Machine-learning estimates, not calculations

Ag (space group Fm-3m), Pt_Ag + V_Ag complex, fcc by estimated r2SCAN -> migration barrier 0.88 eV
monoclinic HfO2, As_i [+1] by ML-estimated r2SCAN -> energy barrier for diffusion (excluding formation) 2.76 eV
BAs, interstitially diffusing Ta in the 0 charge state, zinc-blende by ML-estimated r2SCAN -> migration enthalpy 2.7 eV
ZrO2, Sn on interstitial sites [+4], tetragonal by ML-r2SCAN -> diffusion barrier 2.63 eV
4H-SiC, Fe_Si bound to a nearest-neighbour Si vacancy carrying total charge 0 by surrogate HSE06 -> energy barrier for diffusion (excluding formation) 5.31 eV
orthorhombic YF3, interstitial Be atom in the +2 charge state by estimated HSE06 -> migration enthalpy 0.95 eV
hexagonal La2O3, Cl_O with a neighbouring V_O in charge state +3 by ML-predicted HSE06 -> hopping barrier for long-range diffusion 1.33 eV
TiO2 (space group I41/amd), diffusing F interstitials in the +1 charge state, anatase by ML-r2SCAN -> kinetic barrier to long-range diffusion 1.64 eV
MgO, interstitially diffusing Pt carrying total charge +2, rock-salt by ML-predicted HSE06 -> migration energy 1.08 eV
SiO2 (space group P3221), interstitial Te atom in the 0 charge state, α-quartz by ML-predicted r2SCAN -> migration barrier 0.64 eV
ZnSe (space group F-43m), migration of interstitial palladium, zinc-blende, charge +1 by ML-r2SCAN -> migration barrier 0.26 eV
GaSb (space group F-43m), interstitially diffusing O in the -2 charge state, zinc-blende by ML-predicted r2SCAN -> kinetic barrier to long-range diffusion 1.56 eV
CdTe (space group F-43m), migration of interstitial Si, zinc-blende, charge +1 by ML-predicted r2SCAN -> hopping barrier for long-range diffusion 0.63 eV
HfSiO4, diffusing Ti interstitials in charge state 0, zircon-type by surrogate r2SCAN -> migration barrier 0.74 eV
AlN (space group P63mc), Y migration by the interstitial mechanism, wurtzite, charge +3 by ML-estimated r2SCAN -> migration enthalpy 1.62 eV
GeO2, Co_i, q = +1, α-quartz by surrogate HSE06 -> long-range migration barrier 0.28 eV
WSe2 (space group P63/mmc), Pd atom at an interstitial site in the 0 charge state, bulk 2H by ML-estimated r2SCAN -> diffusion barrier 1.03 eV
rutile SnO2, Ge(Sn) diffusing via V(Sn) carrying total charge -4 by ML-predicted HSE06 -> kinetic barrier to long-range diffusion 2.28 eV
zinc-blende GaAs, vacancy-assisted I on As sites (with V_As), q = -3 by ML-predicted HSE06 -> activation energy for migration 3.25 eV
Si2N2O, interstitial Be atom in charge state 0, orthorhombic by surrogate r2SCAN -> activation energy for migration 1.27 eV
Ga2O3, Mn interstitial with charge +4, β-phase by ML-estimated r2SCAN -> migration barrier 1.42 eV
LaAlO3, N interstitial in charge state +5, rhombohedral by surrogate r2SCAN -> migration enthalpy 2.02 eV
WC-type TaN, vacancy-mediated Pd_N (V_N partner) by estimated r2SCAN -> migration barrier 4.71 eV
ZnS, -1 state of Zn-site Sc with an adjacent Zn vacancy, zinc-blende by surrogate HSE06 -> migration barrier 1.44 eV
BeO (space group P63mc), W migration by the interstitial mechanism, wurtzite, charge +2 by estimated r2SCAN -> migration barrier 1.81 eV
C (space group Fd-3m), Cr atom at an interstitial site with charge 0, diamond-cubic by surrogate HSE06 -> hopping barrier for long-range diffusion 2.71 eV
ZnTe, Ta atom at an interstitial site [+2], zinc-blende by surrogate r2SCAN -> kinetic barrier to long-range diffusion 1.62 eV
Sc2O3 (space group Ia-3), arsenic migration by the interstitial mechanism, bixbyite, charge +3 by surrogate r2SCAN -> migration barrier 1.98 eV
rhombohedral LiTaO3, interstitial Sb carrying total charge -1 by ML-estimated r2SCAN -> activation energy for migration 0.8 eV
Y3Al5O12 (space group Ia-3d), In migration by the interstitial mechanism, garnet, charge +1 by ML-HSE06 -> migration barrier 0.69 eV
TiSi2 (space group Fddd), substitutional Bi on the Si sublattice diffusing with a Si vacancy, C54 by estimated r2SCAN -> diffusion barrier 1.49 eV
BN (space group P63/mmc), Cu migration by the interstitial mechanism, hexagonal, charge -1 by estimated r2SCAN -> energy barrier for diffusion (excluding formation) 0.15 eV